Approximate values from a learned model for known or invented materials

Within ML-HSE, the (0001) surface of Sc2GaF9 [P-3m1] (from the bulk band edges) is found to have a valence band maximum below the vacuum level of 12.06 eV.
the Cs4HfSe4 (001) surface [I-42m, #121] (from the bulk band edges) was studied in ML-HSE, where its valence band maximum below the vacuum level equals 4.38 eV.